## PdTi2O6 (space group P42/mnm), neutral O vacancy, O-rich
ML-r2SCAN results
formation enthalpy: 1.83 eV

## tin(II) methylphosphonate (space group P21/c, #14), neutral vacant oxygen site, O-rich
ML-r2SCAN results
formation enthalpy: 4.16 eV

## Zr2Ta29In3As8 (space group P-3m1, #164), neutral vacant tantalum site, Ta-rich
ML-r2SCAN results
formation enthalpy: 0.76 eV

## WFeB (space group I41/amd, #141), neutral vacant iron site, Fe-rich
ML-r2SCAN results
formation enthalpy: 1.96 eV

## Tc7Pd9 (space group I4/mmm), neutral Pd vacancy, Pd-rich
ML-r2SCAN results
formation enthalpy: 1.65 eV

## LaNi3Zn9 (space group C2/m, #12), neutral vacant nickel site, Ni-rich
ML-r2SCAN results
formation enthalpy: 1.08 eV

## Mg2Ru2Ge (space group P4/mbm, #127), neutral vacant magnesium site, Mg-rich
ML-r2SCAN results
formation enthalpy: 2.00 eV

## Pd13P3 (space group Fd-3m, #227), neutral vacant palladium site, Pd-rich
ML-r2SCAN results
formation enthalpy: 0.75 eV

## ZrRh2Sn (space group P63/mmc), neutral Sn vacancy, Sn-rich
ML-r2SCAN results
formation enthalpy: 3.16 eV

## La2S2(CS3) (space group C2/c, #15), neutral vacant lanthanum site, La-rich
ML-r2SCAN results
formation enthalpy: 8.47 eV

## LaAuO2 (space group Immm, #71), neutral vacant oxygen site, O-rich
ML-r2SCAN results
formation enthalpy: 3.46 eV

## strontium orthophosphate (space group R-3m, #166), neutral vacant strontium site, Sr-rich
ML-r2SCAN results
formation enthalpy: 10.35 eV